Estimates from a network trained on simulations for known or invented materials (not simulated directly).

We ran ML-hybrid DFT (HSE06) on a native Sb interstitial in ordered GaSb0.125As0.875 (F-43m, cubic) (remark: further charges may be stable) and found that its donor level (1+/0) above E_v is 0.42 eV.
When AcY2Al3Sn12H6 (R-3m, rhombohedral) is calculated with ML-DFT (r2SCAN), the bulk modulus K is 48.3 GPa.
When a neutral vacancy on the Zn sublattice in ZnAl2 (Fd-3m, cubic) (under zinc-rich conditions) is calculated with ML-DFT (r2SCAN), the E_f is 0.31 eV.
When Ir3Al8(10-11) (R-3, rhombohedral) is calculated with ML-RPBE, the DFT-RPBE adsorption energy E_ads of C is 2.73 eV.